These calculated values have been blurred a little, so none is exact

approximate HSE predicts that a defect pair of an O interstitial defect and Mg replacing Si in 4H-SiC has a pair binding energy (> 0 is attractive) for Mg_{Si}⁰ + Oᵢ⁰ → (Mg_{Si}-Oᵢ)⁰ of 1.78 eV.
approximate HSE gives Ag on Cd's site next to As on Te's site in zinc-blende CdTe in F-43m a pair binding energy (> 0 is attractive) for Ag_{Cd}⁰ + As_{Te}⁻ → (Ag_{Cd}-As_{Te})⁻ of 0.07 eV.